Estimates for ideal, clean interfaces

Formula & Functional & Work of separation [J/m²] \\
\hline
Pm-3m LaAlO3(110) on Fm-3m KF(100) & estimated r²SCAN+rVV10 & 0.5 \\
W(100) (Pm-3n) on a cubic ZrB12(110) substrate & estimated r²SCAN+rVV10 & 5.7 \\